| formula | space group | case | functional | remark | result |
|---|---|---|---|---|---|
| Ni2Zn3 | R-3m | - | ML-DFT (r2SCAN) | - | ΔE_f -0.17 eV/atom |
| Ge3Hg2Te17Y15 | C2/m | - | ML-r2SCAN+rVV10 | - | unscreened plasma frequency 1.62 eV |
| MgLa2Te2Se2 | P2/m | - | ML-DFT (r2SCAN) | - | predicted E_gap 1.37 eV |
| O4SnTi | I41md | point defect Nb_Ti, growth conditions most conducive to defect formation | ML-r2SCAN with HSE06 band edges | further charges may be stable | formation energy ΔE_f with the Fermi level at the center of the bandgap -0.49 eV |
| BaMg2P2(10-11) on top of SrSe(100) | - | - | ML-r2SCAN+rVV10 with HSE06 band edges | - | valence band offset ΔE_v (positive if lower in SrSe) 0.91 eV |
| amorphous Co79Hf13B8 | - | - | ML-DFT (r2SCAN) | a learned potential made the glass; the modulus is about 15% above a fully relaxed glass's | elastic modulus (E) 151 GPa |
| Sr2HgO2Br2 | P-42m | (100) surface | ML-DFT (r2SCAN) | - | E_ad of O using r²SCAN 2.83 eV |
| Ag3Sb/β-Ga2O3(100) | - | - | ML-DFT (r2SCAN) | - | interface energy E_int 1.14 J/m^2 |
| CuInRhZr | F-43m | - | ML-DFT (r2SCAN) | - | G 41.0 GPa |
| film of GeSb2Te4(0001) on GdVO4(100) | - | - | ML-r2SCAN+rVV10 | this method failed a lab check | work of separation 0.32 J/m^2 |
| Bi2HgSe4(100) surface | Fd-3m | - | ML-DFT (r2SCAN) | - | γ_surf 0.24 J/m^2 |
| S3Sn4Te | Pm | - | ML-DFT (r2SCAN) | - | predicted E_gap 0.73 eV |